Machine-learning estimates, not calculations

Crystal  Theory  Remark  Ideal work of separation [J/m²]
Al(111) on a ZnTiO₃(101̄4) substrate  ML-estimated r2SCAN+rVV10  this method failed a lab check: a work of adhesion's change between two substrates  1.3
P42/mnm MnF2(110) on P42/mnm RuIn3(101)  ML-estimated r2SCAN+rVV10  -  1
P42/mnm RuO2(101) on Fm-3m SrSe(100)  ML-estimated r2SCAN+rVV10  this method failed a lab check: work of separation  1.1
orthorhombic Ca₂Si(100) on top of cubic BaSnO₃(100)  ML-estimated r2SCAN+rVV10  -  2.6
monoclinic Hf₂Te(001) on top of cubic MgPd(110)  ML-estimated r2SCAN+rVV10  -  1.5
rhombohedral NiS(022̄1) on top of hexagonal Ti₂GaC(0001)  ML-estimated r2SCAN+rVV10  -  4.4
tetragonal Ta₃B₂(110) on top of tetragonal BaAl₂Te₄(100)  ML-estimated r2SCAN+rVV10  this method failed a lab check: work of separation  1.9
Cr(110) on RuO2(101) (rutile structure)  ML-estimated r2SCAN+rVV10  this method has passed no lab check, and failed one on pairs that react  4.5
TiSi₂(010) [Cmcm] on top of cubic Nb₃Ge(100)  ML-estimated r2SCAN+rVV10  -  4.1
Fm-3m Co2FeAl(111) on P-3m1 ZrSe2(0001)  ML-estimated r2SCAN+rVV10  this method failed a lab check: work of separation  1.8
cubic GaSb(110) on top of cubic TiCoSb(110)  ML-estimated r2SCAN+rVV10  -  2.4
tetragonal Cu₂WS₄(001) on top of cubic GeTe(100)  ML-estimated r2SCAN+rVV10  -  0.3
tetragonal TiGa₃(112) on top of hexagonal BaAg₅(112̄1)  ML-estimated r2SCAN+rVV10  -  1.8
Fm-3m Ag(100) on P42/mnm MnF2(101)  ML-estimated r2SCAN+rVV10  this method failed a lab check: work of separation  0.6
rhombohedral Bi(011̄2) on top of MAX-phase Zr₂InN(0001)  ML-estimated r2SCAN+rVV10  -  2.9
cubic HfRu(100) on top of tetragonal BaNb₇O₉(001)  ML-estimated r2SCAN+rVV10  -  2.5